Machine-learning estimates, not calculations

- TbTe(100) [Fm-3m]/Zr9S2(001) [I4_1/amd]: ML-r²SCAN+rVV10 work of separation 1.8 J/m²
- Ni(111) [Fm-3m]/YH2(110) [Fm-3m]: ML-r²SCAN+rVV10 work of separation 2.4 J/m²
- NbC(100) [Fm-3m]/ThS2(100) [Pnma]: ML-r²SCAN+rVV10 (remark: this method failed a lab check: work of separation) work of separation 0.9 J/m²
- Al(001) on RuO2(101) (rutile structure): ML-r²SCAN+rVV10 (remark: this method has passed no lab check, and failed one on pairs that react) work of separation 4.2 J/m²
- Cr3C(001) [Pnma]/Ni2In3(10-10) [P-3m1]: ML-r²SCAN+rVV10 work of separation 3.8 J/m²
- Ti5Se4(110) [I4/m]/MoGe2(100) [Pnma]: ML-r²SCAN+rVV10 work of separation 1.2 J/m²
- Cd(10-10) [P6_3/mmc]/K2Se(111) [Fm-3m]: ML-r²SCAN+rVV10 (remark: this method failed a lab check: work of separation) work of separation 0.5 J/m²
- C2/m Pt3Si(10-1) on P42/mnm IrO2(100): ML-r²SCAN+rVV10 work of separation 2.6 J/m²
- YCu5(0001) [P6/mmm]/SrPd2(111) [Fd-3m]: ML-r²SCAN+rVV10 work of separation 2.3 J/m²
- InSe(0001) [P6_3/mmc]/AlAs(110) [F-43m]: ML-r²SCAN+rVV10 work of separation 0.2 J/m²
- Zr2Ni(101) [I4/mcm]/SrCaGe(001) [Pnma]: ML-r²SCAN+rVV10 (remark: this method failed a lab check: work of separation) work of separation 1.5 J/m²
- YSe(100) [Fm-3m]/LaS(100) [Fm-3m]: ML-r²SCAN+rVV10 work of separation 1.5 J/m²
- HfB2(11-20) [P6/mmm]/Sr3BiN(100) [Pm-3m]: ML-r²SCAN+rVV10 (remark: this method failed a lab check: work of separation) work of separation 2.2 J/m²
- CuAu(101) [P4/mmm]/GeO2(100) [P4_2/mnm]: ML-r²SCAN+rVV10 (remark: this method failed a lab check: work of separation) work of separation 1 J/m²
- PtCoO2(0001) [R-3m]/NiCl2(0001) [R-3m]: ML-r²SCAN+rVV10 (remark: this method failed a lab check: work of separation) work of separation 0.9 J/m²
- P63/m Ti3Se4(11-20) on P42/mnm CrO2(101): ML-r²SCAN+rVV10 work of separation 1.2 J/m²